Estimates for ideal, clean interfaces

Fm-3m KF(100) on I-42m Cu2ZnGeSe4(001)
functional: ML-predicted r²SCAN+rVV10
work of separation: 0.33 J/m²

Ir(001)/Sr-terminated SrHfO<sub>3</sub>(101) (orthorhombic perovskite structure)
functional: ML-predicted r²SCAN+rVV10
remark: this method failed a lab check: a work of adhesion's change between two substrates
work of separation: 1.36 J/m²

Pnma NiGe(011) on Im-3m Nb(110)
functional: ML-predicted r²SCAN+rVV10
work of separation: 3.41 J/m²

fcc Co(110)/SrF<sub>2</sub>(110)
functional: ML-predicted r²SCAN+rVV10
remark: this method failed a lab check: work of separation
work of separation: 0.54 J/m²

Y<sub>5</sub>Si<sub>3</sub>(10-10)/HfSi(110)
functional: ML-predicted r²SCAN+rVV10
work of separation: 2.37 J/m²

Mo<sub>2</sub>B(001)/YZn(100)
functional: ML-predicted r²SCAN+rVV10
work of separation: 3.97 J/m²

W<sub>2</sub>C(101)/Mo<sub>2</sub>GaC(10-12)
functional: ML-predicted r²SCAN+rVV10
work of separation: 4.87 J/m²

I4/mmm In(110) on P2/c YTaO4(11-1)
functional: ML-predicted r²SCAN+rVV10
remark: this method failed a lab check: work of separation
work of separation: 0.41 J/m²

Pd<sub>4</sub>Se(110)/V<sub>2</sub>AlC(0001)
functional: ML-predicted r²SCAN+rVV10
work of separation: 5.09 J/m²

LaPb<sub>3</sub>(110)/MgCl<sub>2</sub>(0001)
functional: ML-predicted r²SCAN+rVV10
remark: this method failed a lab check: work of separation
work of separation: 0.23 J/m²

P4/nmm AgLaOS(001) on I-42m Cu2CdSnTe4(001)
functional: ML-predicted r²SCAN+rVV10
work of separation: 0.91 J/m²

Ni<sub>3</sub>N(11-21)/LaZn(110)
functional: ML-predicted r²SCAN+rVV10
work of separation: 3.25 J/m²

ZrRu(110)/TaSi<sub>2</sub>(10-11)
functional: ML-predicted r²SCAN+rVV10
work of separation: 4.2 J/m²

ZrN(100)/Bi(0001)
functional: ML-predicted r²SCAN+rVV10
work of separation: 0.88 J/m²

IrGe<sub>4</sub>(0001)/W<sub>2</sub>C(010)
functional: ML-predicted r²SCAN+rVV10
work of separation: 3.58 J/m²

Al(001)/MoSi<sub>2</sub>(110) (molybdenum disilicide structure)
functional: ML-predicted r²SCAN+rVV10
remark: this method has passed no lab check, and failed one on pairs that react
work of separation: 2.57 J/m²